Machine-learning estimates, not calculations

crystal, symmetry, system, method, remark, result
2H-MoS2, P63/mmc, Te on S's site next to interstitial F, surrogate HSE, -, binding energy Eb for EF at the CBM (positive means attraction) 0.05 eV
o-HfO2, "Pca21, No. 29", beryllium–carbon complex (Be_i–C_O), ML-predicted HSE, shallow levels aren't counted, (-2/-4) transition level above the valence band 5.82 eV